Calculated results with some random noise added

Compound, Symmetry, System, Theory, Remark, Result
monoclinic HfO₂, No. 14, N-F pair (Nᵢ–F_O), approximate HSE, F_O–N_i can rearrange into a lower defect; N_i can rearrange into a lower defect, binding energy (positive if they attract) (Fermi level at mid-gap) 0.6 eV
SiC, P63mc, "Fe migration by the interstitial mechanism, 4H, charge 0, unpaired electrons: 2", approximate HSE, -, migration barrier (within the (0 0 1) plane) 1.82 eV
GaN, -, H-vacancy pair (Hᵢ–V_N), approximate HSE, -, binding energy (positive if they attract) (v_N(+1) + H_i(-1) → v_N–H_i(0)) 2.08 eV